Rough figures, taken from calculations and perturbed at random.

For a system consisting of a Σ13(320) grain boundary in Ir with substitutional Cl at the loose site, the approximate LDA (Quantum ESPRESSO, on a learned potential's structure) energy of segregation per defect is about -2.97 eV.
The approximate r²SCAN value of the E(+1/+2) - E$_{VBM}$ for La on Ca's site next to La on Ca's site in CaF2 (Fm-3m) is about 6.50 eV.
With exchange and correlation described by approximate r2SCAN+rVV10, the work of separation W$_{sep}$ for Ni(001) on Al2O3(0001) (corundum structure) (remark: this method failed a lab check: a work of adhesion's change between two substrates) is about 1.9 J/m².
This section concerns C in place of N at the interface of AlN on GaN(0001) (2.85×10¹⁴ per cm²), whose impurity segregation energy (interface minus bulk GaN) in approximate r²SCAN is -0.02 eV.
What does approximate HSE06+SOC give for the VBO (Al$_{0.6875}$Ga$_{0.3125}$N − In$_{0.125}$Ga$_{0.875}$N) of the Al$_x$Ga$_{1-x}$N (x = 0.6875)/In$_x$Ga$_{1-x}$N (x = 0.125) heterojunction on GaN(0001) (remark: this method failed a lab check: barrier for holes)? -0.37 eV.
The energy barrier for three-dimensional migration that approximate HSE06 assigns to migration of the manganese interstitial in diamond-cubic silicon (1+ charge state, unpaired electrons: 4) is about 0.55 eV.
According to approximate r2SCAN+rVV10 with HSE06 band edges, the VBO (MoTeS − ZrSeS) for ZrSeS on MoTeS (remark: this method failed a lab check: barrier for holes) equals -0.5 eV.
For the tungsten–vacancy complex ($\mathrm{W_{In}}$–$\mathrm{Vac_{In}}$) in IGZO (InGaZnO$_4$) (P2/m, ordered alloy), the approximate PBE0 E(-1/0) - E$_{VBM}$ is 3.10 eV.
Here the solute segregation energy ΔE$_{seg}$ referenced to a bulk-like site in Ge for F_i at the Ge/Si(001) heterointerface (1.69 × 10¹⁴ atoms per square centimeter) is given by approximate HSE06 as -0.11 eV.
The impurity segregation energy (interface minus bulk In$_{0.5}$Al$_{0.5}$As) obtained with approximate r²SCAN for the N-on-As substitutional defect at the interface of In$_{0.5}$Al$_{0.5}$As on (001)-oriented In$_{0.5}$Ga$_{0.5}$As (1.44 × 10¹⁴ atoms per square centimeter) is 0.0 eV.
